The following values are all machine-learning estimates of the named functional's results, rather than calculations or measurements. Some random noise has been added.

For Au(111) on C40-type TaSi2(11-21) with Cr at a dose of 1.0e15 cm^-2 between them (remark: this method has passed no lab check, and failed one on pairs that react), the separation energy per unit area (after relaxation, impurity kept on the side that minimizes the energy) expected from surrogate r2SCAN+rVV10 is 3.5 J/m2.
The short answer is that the surrogate r2SCAN+rVV10 relaxed adhesion energy (work per area to split the interface, minimized over which surface keeps the impurity) for the Nb(110)/fluorite-type BaF2(110) interface with B at an areal density of 9.7 nm^-2 (remark: this method failed a lab check: a work of adhesion's change between two substrates) is 0.73 J/m².
The short answer is that the surrogate r2SCAN work of separation after relaxation for an interface holding 1.2e15 Cr atoms per square centimetre between Sn(100) and Hf-ended orthorhombic perovskite-type SrHfO3(101) (remark: not checked against measurements) is about 1.2 J/m2.
In this work, the work of separation for lithium metasilicate-type Li2SiO3(100) coated with Ir(001), with O at a dose of 9.4e14 cm^-2 at the boundary (remark: not checked against measurements) at the surrogate r2SCAN level is 0.2 J/m2.
The relaxed interfacial work of separation that surrogate r2SCAN+rVV10 assigns to a layer of Au(001) on a substrate of Ta2B(101) (CuAl2 structure) with a sheet density of 1.2e15 N atoms per cm² sandwiched between them (remark: this method has passed no lab check, and failed one on pairs that react) is 0.94 J/m².
Surrogate r2SCAN | an interface holding P at a dose of 4.9e14 cm^-2 between Sr(111) and N-ended ε-Fe2N-type Ta2N(-12-11) (remark: not checked against measurements) | relaxed work of separation | about 1.8 J/m2
Note that the surrogate r2SCAN+rVV10 interfacial work of separation (both surfaces relaxed, impurity retained by the one that binds it more strongly) for a layer of Cu(111) on a substrate of RuO2(100) (rutile structure) with 6.3 atoms/nm² of B sandwiched between them (remark: this method has passed no lab check, and failed one on pairs that react) is 1.48 J/m2.
The surrogate r2SCAN+rVV10 functional places the separation energy per unit area (after relaxation, impurity kept on the side that minimizes the energy) for Co(0001) on ζ-Fe2N-type Mo2C(101) with a sheet density of 1.4e15 B atoms per cm² trapped beneath the film (remark: this method has passed no lab check, and failed one on pairs that react) at 4.0 J/m2.
Based on surrogate r2SCAN+rVV10, the relaxed work of separation (impurity left on the energetically preferred surface) for the Au(111)/MoN-ended δ-MoN-type MoN(11-20) junction incorporating 9.9e14 Zr atoms per square centimetre (remark: this method has passed no lab check, and failed one on pairs that react) is estimated at about 4.11 J/m2.
According to surrogate r2SCAN+rVV10, the relaxed separation energy per unit area for In2O3(11-20) (corundum structure) covered first with B at a dose of 1.3e15 cm^-2 and then with Pd(111) (remark: this method failed a lab check: a work of adhesion's change between two substrates) equals 1.99 J/m².
Within the surrogate r2SCAN+rVV10 approximation, the relaxed work of adhesion for the interface between Sb(0001) and Ti-ended 211 MAX-type Ti2SnC(0001) containing 2.9 atoms of Zr per square nanometre (remark: this method has passed no lab check, and failed one on pairs that react) takes the value 3.4 J/m².
System: Al(001) on LiF(001) (rock salt structure) with 5.6 Mg atoms per square nanometre between them (remark: this method failed a lab check: a work of adhesion's change between two substrates); functional: surrogate r2SCAN+rVV10; relaxed separation energy per unit area: 0.40 J/m².
The table lists the surrogate r2SCAN+rVV10 relaxed work of adhesion for TiN(001) on Zr-ended ZrB2(0001) (aluminium diboride structure) with F at 0.55 monolayer coverage between them (remark: this method has passed no lab check, and failed one on pairs that react) as 0.7 J/m².
